A fitted model's guesses for real and hypothetical materials

orthorhombic Ga(100) on orthorhombic Ag$_{3}$PS$_{4}$(010) by ML-r2SCAN+rVV10 with HSE06 band edges (remark: this method failed a lab check) -> n-type SBH 1.08 eV
amorphous Ti75Sn16Fe9 oxide by ML-r2SCAN+rVV10 (remark: a learned potential made the glass) -> density ρ 4.50 g/cm³
cubic K$_{2}$Se(111) on top of orthorhombic Mg$_{2}$SiO$_{4}$(010) by ML-r2SCAN+rVV10 (remark: this method failed a lab check) -> work per unit area to separate the interface into two free surfaces 0.72 J/m²
Hf2PtAl3 [P63/mmc], (11-20) surface by ML-r²SCAN -> surface energy γ 1.99 J/m²
(103) Fe$_{14}$IrRh surface [P4/mmm] by ML-r²SCAN -> work function Φ 4.26 eV
(010) Co$_{8}$Mg$_{3}$Mn$_{4}$P$_{6}$ surface [Cmmm] by ML-r²SCAN -> surface energy γ 1.41 J/m²
non-crystalline 83Ta$_{2}$O$_{5}$–17Y$_{2}$O$_{3}$ (mol%) by ML-r2SCAN with HSE06's shift (remark: a learned potential made the glass; this method failed a lab check) -> estimated E$_{g}$ (Tauc) 4.73 eV
(001) C$_{15}$H$_{14}$O$_{5}$S surface [P-1], from the bulk band edges by ML-HSE06 -> ionization potential 5.93 eV